{"compound": "GaNiCa2", "space_group": "R3m", "method": "ML-r2SCAN+rVV10", "reflectance (650 nm) [%]": 60.9}
{"compound": "TaZrSb", "space_group": "R-3m", "method": "ML-r2SCAN", "reflectance (650 nm) [%]": 53.2}
{"compound": "InZn14Sb", "space_group": "F-43m", "method": "ML-r2SCAN", "reflectance (650 nm) [%]": 85.3}
{"compound": "Al4Rh3MgZn2", "space_group": "P-4m2", "method": "ML-r2SCAN", "reflectance (650 nm) [%]": 61.0}